Machine-learning estimates, not calculations

At the ML-estimated r2SCAN+rVV10 level, Fm-3m ZrN(100) on Pnma HfSi(210) shows a work of separation W_sep of 1.7 J/m2.
According to ML-estimated r2SCAN+rVV10, Pm-3m TiTc(111) grown on R-3m CdCl2(0001) (remark: this method failed a lab check: work of separation) has a work of separation W_sep of 0.7 J/m2.
At the ML-estimated r2SCAN+rVV10 level, P4/mmm BaNb4O6(001) on Pn-3m SiC2N4(100) (remark: this method failed a lab check: work of separation) shows a work of separation W_sep of 1.3 J/m2.
According to ML-estimated r2SCAN+rVV10, Fm-3m DyH2(110) grown on P-3m1 MgBe2N2(0001) (remark: this method failed a lab check: work of separation) has a work of separation W_sep of 0.9 J/m2.
At the ML-estimated r2SCAN+rVV10 level, Pbcn Mo2C(101) grown on Pmn2_1 WTe2(001) shows a work of separation W_sep of 1.7 J/m2.
According to ML-estimated r2SCAN+rVV10, I4/mcm Cr5B3(001) grown on Pm-3m TaIr3(100) has a work of separation W_sep of 6.6 J/m2.
At the ML-estimated r2SCAN+rVV10 level, P4/mmm PdHg(110) grown on R-3m Ba3As2O8(0001) (remark: this method failed a lab check: work of separation) shows a work of separation W_sep of 0.4 J/m2.
According to ML-estimated r2SCAN+rVV10, the interface between Au(111) and wurtzite-type AlN(11−20) (remark: this method failed its lab check) has a work of separation W_sep of 1.3 J/m2.
At the ML-estimated r2SCAN+rVV10 level, the interface between Mo(110) and Sc-terminated aluminium diboride-type ScB2(0001) (remark: this method has passed no lab check, and failed one on pairs that react) shows a work of separation W_sep of 3.7 J/m2.
At the ML-estimated r2SCAN+rVV10 level, Fm-3m Rh(100) grown on Pmmn Cu3Ge(001) shows a work of separation W_sep of 4.1 J/m2.
At the ML-estimated r2SCAN+rVV10 level, P-3m1 Pr2O2Se(0001) on Fm-3m Rb2PbCl6(111) shows a work of separation W_sep of 1.3 J/m2.
According to ML-estimated r2SCAN+rVV10, I4/mmm SrGa4(103) on P63mc BeO(10-10) (remark: this method failed a lab check: work of separation) has a work of separation W_sep of 0.7 J/m2.
At the ML-estimated r2SCAN+rVV10 level, Pnnm OsSb2(010) grown on Fm-3m KCl(100) shows a work of separation W_sep of 0.2 J/m2.
According to ML-estimated r2SCAN+rVV10, P-3m1 PtSe2(0001) grown on I4/mmm NbGa3(001) has a work of separation W_sep of 1.2 J/m2.
At the ML-estimated r2SCAN+rVV10 level, Pnma ZrGe(001) grown on Fm-3m AcH2(110) shows a work of separation W_sep of 1.3 J/m2.
According to ML-estimated r2SCAN+rVV10, P-3m1 PtSe2(0001) grown on Pm-3m VIr3(110) has a work of separation W_sep of 2 J/m2.
According to ML-estimated r2SCAN+rVV10, I4/mcm Mo2B(001) on P4/nmm HfSiS(001) has a work of separation W_sep of 2.8 J/m2.
According to ML-estimated r2SCAN+rVV10, P6_3/mmc AuSn(10-11) grown on Fm-3m Al(110) has a work of separation W_sep of 2 J/m2.
According to ML-estimated r2SCAN+rVV10, I4/mmm Y2BiO2(001) on P42/mnm MoO2(100) has a work of separation W_sep of 2.8 J/m2.
At the ML-estimated r2SCAN+rVV10 level, Fd-3m LaNi2(100) grown on P2_1/m ZrTe3(001) shows a work of separation W_sep of 1.8 J/m2.
At the ML-estimated r2SCAN+rVV10 level, I4/mcm Mo5Si3(100) grown on Cmmm Nb5B6(010) shows a work of separation W_sep of 4.8 J/m2.
At the ML-estimated r2SCAN+rVV10 level, Pnma Co2Si(101) on Im-3m Mo(100) shows a work of separation W_sep of 4.9 J/m2.
According to ML-estimated r2SCAN+rVV10, Cmcm TlI(001) grown on I-42d CuGaSe2(110) has a work of separation W_sep of 0.4 J/m2.
According to ML-estimated r2SCAN+rVV10, Fm-3m Ag(100) grown on Fm-3m Yb(111) has a work of separation W_sep of 2.1 J/m2.
According to ML-estimated r2SCAN+rVV10, Fm-3m AcH2(111) grown on Pm-3m Ni3Si(110) has a work of separation W_sep of 3 J/m2.
At the ML-estimated r2SCAN+rVV10 level, Ccce AuSn4(010) grown on P2_1/c HfO2(11-1) (remark: this method failed a lab check: work of separation) shows a work of separation W_sep of 0.6 J/m2.
At the ML-estimated r2SCAN+rVV10 level, Pm-3m LaSn3(111) grown on C2/m TaAs2(10-1) shows a work of separation W_sep of 1.3 J/m2.
At the ML-estimated r2SCAN+rVV10 level, the interface between Pb(111) and Y-terminated aluminium diboride-type YB2(11−21) (remark: this method has passed no lab check, and failed one on pairs that react) shows a work of separation W_sep of 1.5 J/m2.
At the ML-estimated r2SCAN+rVV10 level, Pm-3m NdZn(110) grown on Fm-3m Pt(111) shows a work of separation W_sep of 4.3 J/m2.
According to ML-estimated r2SCAN+rVV10, Im-3m Na(110) grown on Cmce Ba2PdF6(100) (remark: this method failed a lab check: work of separation) has a work of separation W_sep of 1 J/m2.
At the ML-estimated r2SCAN+rVV10 level, R-3m LiRhO2(0001) grown on P-3m1 Rb2PtC2(10-10) shows a work of separation W_sep of 1.1 J/m2.
At the ML-estimated r2SCAN+rVV10 level, Fm-3m CaTe(100) on Pnnm RuAs2(101) shows a work of separation W_sep of 0.8 J/m2.